Output of a DFT surrogate (not first-principles results)

crystalline Ta3Zn on amorphous HfO2 with 7 O/nm² between them by ML-r²SCAN (remark: a learned potential made the glass) => rigid work of separation 2.9 J m⁻²
Ni3Mn2O8(TeO3) (No. 2), (001) face, from the bulk band edges by ML-r2SCAN+U => ionization potential (IP) 6.5 eV
a-SiO2/a-HfO2 (oxide layer: 50% Pr + 50% Tm) by ML-r²SCAN (remark: a learned potential made the glass; this method failed a lab check; the HfO2 is largely crystalline) => ΔV_T -0.44 V
Rb3Ga5As14 (No. 195), Te incorporated on the As sublattice by ML-r2SCAN with HSE06 band edges (remark: further charges may be stable) => transition level ε(0/1-) measured from the VBM 1.1 eV